# Values estimated by a neural network for materials that may not exist

1. tungsten indium arsenide (W2In21As6) [Fm-3m, no. 225]: ML-r2SCAN (remark: without LO-TO splitting) highest-frequency Γ mode without LO–TO splitting 205 cm⁻¹
2. Sr3O2(SO4) [P2_1/m, no. 11]: ML-r2SCAN (remark: without LO-TO splitting) highest-frequency Γ mode without LO–TO splitting 1100 cm⁻¹
3. tin ditelluride [Fdd2, no. 43]: ML-r2SCAN+rVV10 (remark: without LO-TO splitting) highest-frequency Γ mode without LO–TO splitting 199 cm⁻¹
4. Li3NbSe4 [P-43m]: ML-r2SCAN+rVV10 (remark: without LO-TO splitting) highest-frequency Γ mode without LO–TO splitting 398 cm⁻¹
5. Si4B4O7N4H2 [C2, no. 5]: ML-r2SCAN (remark: without LO-TO splitting) highest-frequency Γ mode without LO–TO splitting 2696 cm⁻¹
6. lanthanum nickel gallium selenide (La2NiGaSe5) [Cmc2_1, no. 36]: ML-r2SCAN (remark: without LO-TO splitting) highest-frequency Γ mode without LO–TO splitting 274 cm⁻¹
7. Cs7Zn12InSe16 [P1]: ML-r2SCAN+rVV10 (remark: without LO-TO splitting) highest-frequency Γ mode without LO–TO splitting 268 cm⁻¹
8. Pd2B2O5 [Pmma, no. 51]: ML-r2SCAN (remark: without LO-TO splitting) highest-frequency Γ mode without LO–TO splitting 1319 cm⁻¹
9. AgHg2TlSe4 [I-42m]: ML-r2SCAN+rVV10 (remark: without LO-TO splitting) highest-frequency Γ mode without LO–TO splitting 188 cm⁻¹
10. scandium magnesium boride (ScMgB) [P-3m1, no. 164]: ML-r2SCAN (remark: without LO-TO splitting) highest-frequency Γ mode without LO–TO splitting 620 cm⁻¹
11. Ca4MgIn2Si3O14 [P1, no. 1]: ML-r2SCAN (remark: without LO-TO splitting) highest-frequency Γ mode without LO–TO splitting 995 cm⁻¹
12. KMoO2 [P-1]: ML-r2SCAN (remark: without LO-TO splitting) highest-frequency Γ mode without LO–TO splitting 565 cm⁻¹
13. thallium zirconium sulfide (Tl4ZrS4) [P-1, no. 2]: ML-r2SCAN+rVV10 (remark: without LO-TO splitting) highest-frequency Γ mode without LO–TO splitting 355 cm⁻¹
14. Ti2V2InGa3Sn2 [P6_3/mmc, no. 194]: ML-r2SCAN (remark: without LO-TO splitting) highest-frequency Γ mode without LO–TO splitting 310 cm⁻¹
15. intermetallic Hf2MgPd3 [P-31m, no. 162]: ML-r2SCAN (remark: without LO-TO splitting) highest-frequency Γ mode without LO–TO splitting 227 cm⁻¹
16. Ca(BrO3)2 [P-1, no. 2]: ML-r2SCAN+rVV10 (remark: without LO-TO splitting) highest-frequency Γ mode without LO–TO splitting 889 cm⁻¹
17. strontium ruthenium iridium oxide (SrRuIrO6) [P312, no. 149]: ML-r2SCAN (remark: without LO-TO splitting) highest-frequency Γ mode without LO–TO splitting 683 cm⁻¹
18. SRO [P2_1/m, no. 11]: ML-r2SCAN (remark: without LO-TO splitting) highest-frequency Γ mode without LO–TO splitting 715 cm⁻¹
19. Ni3B7O13I [F-43c, no. 219]: ML-r2SCAN+U (remark: without LO-TO splitting) highest-frequency Γ mode without LO–TO splitting 1244 cm⁻¹
20. intermetallic YPt2 [Fd-3m, no. 227]: ML-r2SCAN (remark: without LO-TO splitting) highest-frequency Γ mode without LO–TO splitting 230 cm⁻¹
21. KNiBO3 [P2_13, no. 198]: ML-r2SCAN+U (remark: without LO-TO splitting) highest-frequency Γ mode without LO–TO splitting 1361 cm⁻¹
22. iron rhodium sulfide (FeRh2S4) [C2/m, no. 12]: ML-r2SCAN (remark: without LO-TO splitting) highest-frequency Γ mode without LO–TO splitting 360 cm⁻¹
23. indium aluminum antimonide (InAl4Sb5) [I4_1/a, no. 88]: ML-HSEsol (remark: without LO-TO splitting) highest-frequency Γ mode without LO–TO splitting 338 cm⁻¹
24. gallium hafnium selenide (GaHfSe3) [P-3m1, no. 164]: ML-r2SCAN (remark: without LO-TO splitting) highest-frequency Γ mode without LO–TO splitting 276 cm⁻¹